These calculated values have been blurred a little, so none is exact.

Estimated donor level (+1/0) above Ev for La(Hf)–Si(Hf) in tetragonal HfSiO₄ (I4₁/amd) (remark: the host may rearrange around La_Hf–Si_Hf(+1)) (approximate DFT-HSE06): 0.6 eV.
Within approximate DFT-r2SCAN, the average segregation energy per defect for a Σ13(320) tungsten grain boundary containing one vacancy at the spacious site and another at the compressed site comes to -2.70 eV.
As for Na_i at the Si₀.₇₅Ge₀.₂₅/Si(001) heterointerface (1.69 × 10¹⁴ atoms per square centimeter) (remark: the alloy is an ordered stand-in), the energy change on moving the impurity from bulk silicon to the interface with approximate DFT-HSE06 comes out at about -0.17 eV.
For the work of separation for a HfSiS (001)/Nb₃Au (100) junction, the approximate r²SCAN+rVV10 value is 2.43 J/m².
The pairing energy for Fermi energy at the conduction band edge (> 0 is attractive) for In(Ge)–N(Ge) in diamond-cubic Ge (Fd-3m), according to approximate DFT-HSE06, is about 0.31 eV.
For a system consisting of Li(Ga)–Li(Ga) in β-Ga₂O₃ (remark: the host may rearrange around Li_Ga–Li_Ga(+1)), the approximate PBE0 donor level (+1/0) above Ev is 1.41 eV.
If you need the VBM of the bottom layer relative to the top layer for the 2D heterostructure Mo₀.₅W₀.₅Se₂/MoS₂ (remark: this method failed a lab check: barrier for holes), approximate r²SCAN+rVV10 with HSE06 band edges gives -1.01 eV.
The approximate DFT-HSE06 number for the pairing energy for neutral pair from neutral constituents (> 0 is attractive) of B on C's site next to Cl on C's site in 4H-SiC (P63mc) is about 2.71 eV.
The entry for the interface of AlAs with AlGaAs (Al content 68.75%), (001) orientation, at the in-plane lattice constant of GaAs records the approximate HSE06 with spin–orbit coupling CBM of the second layer relative to the first layer as about 0.12 eV.
The migration energy along [0 0 1] for Ca migration by the interstitial mechanism in HfO2 (Pca21, polar orthorhombic, charge +2) (remark: r2SCAN's barrier changed by +0.47 eV from the smaller supercell to the larger, so it may not be converged in the cell's size), according to approximate DFT-HSE06, is 2.6 eV.
The transition level (+2/0) above Ev obtained with approximate DFT-r2SCAN for P(C)–P(Si) in 4H-SiC is about 1.7 eV.
For reference, the approximate dielectric-dependent hybrid with spin–orbit coupling VBM of the first layer relative to the second layer for the interface of β-(In₀.₁₂₅Ga₀.₈₇₅)₂O₃ with β-AlIn₀.₂₅Ga₀.₇₅O₃, (−201) orientation, at the in-plane lattice constant of β-Ga₂O₃ (remark: this method failed a lab check: barrier for holes) is about 0.2 eV.
In the approximate DFT-HSE06 description of Ga on Hf's site next to Sc on Hf's site in HfZrO4 (Pc, an ordered alloy) (remark: the host may rearrange around Ga_Hf–Sc_Hf(0)), the pairing energy for neutral pair from neutral constituents (> 0 is attractive) is about 0.98 eV.
System: the Ir host with vanadium solute at T = 850 K; functional: approximate DFT-r2SCAN; grain boundary segregation free energy: about 0.09 eV.
For Be on B's site next to Si on B's site in cubic BAs (F-43m), approximate DFT-HSE06 gives the pairing energy for neutral pair from neutral constituents (> 0 is attractive) as 1.48 eV.
Going by approximate DFT-HSE06, the pairing energy for neutral pair from neutral constituents (> 0 is attractive) for S on C's site next to a vacancy of C in C (Fd-3m) should be 10.97 eV.
Applied to substitutional Zn on the Al or In site at the In₀.₅Al₀.₅As/InP(001) heterointerface (1.43 × 10¹⁴ atoms per square centimeter), approximate DFT-HSE06 gives the E_seg (relative to bulk InP) as -0.1 eV.
If approximate DFT-r2SCAN is used for Ga(Zr)–Hf(Zr) in monoclinic ZrO₂ (P2₁/c), the resulting acceptor level (0/−1) above Ev is about 0.30 eV.
